Estimates, from a fitted model

Columns: ML-estimated band-gap energy [electronvolts]; ML-estimated shear modulus μ [GPa]; ML-estimated hardness H [gigapascals]; ML-estimated Young's modulus [GPa]; ML-estimated bulk modulus [GPa]
SiSbTe2.91S0.09 = 0.64, 14.1, 1.14, 36, 31
H10.45Rb0.55C6Cl3O2 = 6.24, 5.6, 1.05, 14, 11
ScTl0.96Rb0.04S2 = 1.53, 29.9, 2.03, 75, 54
AuVS4 = 1.07, 17.0, 2.52, 42, 28
K2FeGe3O8 = 3.07, 27.7, 4.51, 71, 64
Mn2CuNiS4 = 1.08, 23.3, 2.51, 62, 70
Tl0.9Rb0.1GdS2 = 2.25, 24.7, 1.82, 61, 45
P63cm YMn0.97Ca0.03O3 = 1.40, 71, 13.2, 180, 160
Eu2MnNiO5 = 1.96, 60, 8.4, 160, 150
Al3NiS6 = 1.58, 32.7, 4.64, 80, 59
RbHo1.9Ce0.1Ag3Te5 = 1.15, 17.5, 1.39, 45, 35
Sr2EuTaO6 = 3.60, 67, 8.1, 170, 130
rhombohedral Tl0.95Rb0.05TmSe2 (R-3m) = 1.53, 24.4, 1.61, 61, 43
In2B0.2Pr0.8P3O12 = 4.77, 44.8, 6.9, 110, 80
PrSI = 2.99, 17.5, 1.71, 45, 38
BaLa2Zn0.92Hg0.08S5 = 2.77, 32.5, 3.19, 80, 62
K3GaSb2 = 0.95, 8.8, 1.41, 22, 17
Cs6Te4InCl = 2.59, 6.4, 0.77, 17, 13
K4SnSbAsSe8 = 1.57, 9.2, 0.95, 23, 17
Ho0.9As0.1AgS2 = 2.13, 25.4, 2.00, 66, 66
KICl2O2 = 3.55, 7.2, 0.59, 19, 14
Sr3GdNb2O9 = 4.10, 66, 6.8, 170, 130
K2LiOs0.8Ta0.2O6 = 1.56, 23.0, 3.28, 58, 47
tetragonal Cs0.6K1.4BaV4O12 (P4/nbm) = 2.82, 18.7, 3.33, 48, 37